Throughout this document, values are a machine-learned model's estimates of what the named functional would produce, not calculations or measurements. Some random noise has been added.

The ML-predicted r2SCAN value of the bulk-to-interface transfer energy (dopant energy at the best interface site minus that in the semiconductor) for a single Hf interstitial where Pd (fcc) meets Si(111) (remark: an idealized interface) is -2.2 eV.
Using ML-predicted HSE06, we find that the interstitial detachment energy (cost of moving the added interstitial far from the cluster, all species neutral) for the vacancy-centred Bi2V cluster in silicon with interstitial Na attached is about 1.8 eV.
Note on Li occupying one W site in the first coordination shell of the P-on-W substitution in monolayer WSe2: pair binding strength (energy by which the neutral pair lies below its separate neutral constituents) with ML-predicted HSE06 is 1.3 eV.
The interstitial binding energy (relative to the existing neutral cluster and a distant neutral interstitial, positive if bound) for the defect in germanium made by adding an extra F atom between lattice sites to a vacant site bordered by three Sn in substitutional positions, according to ML-predicted HSE06, is 1.77 eV.
This section concerns B occupying one Ge site located at the Ge(110)/WSi2 boundary (remark: an idealized interface), whose segregation energy (final minus initial energy as the dopant leaves the semiconductor interior for the best interface site) in ML-predicted r2SCAN is -0.3 eV.
